Se4 Th1 Tl4 (C2/m) | ML-r2SCAN and r2SCAN+rVV10 | high-frequency dielectric constant 8.4